Neural-network predictions for materials that may not exist (not first-principles results).

ML-r2SCAN+U gives Cs3CuO3 (space group P21/c) a hole effective mass m_p* of 10.5 m_e.
ML-r2SCAN predicts that Gd3Au5O12 (space group P-1) has a hole effective mass m_p* of 3.7 m_e.
ML-r2SCAN predicts that Sr2Pd3O8 (space group C2/m) has a hole effective mass m_p* of 3.8 m_e.
ML-r2SCAN predicts that AgGaSeS (space group Cc) has a hole effective mass m_p* of 0.72 m_e.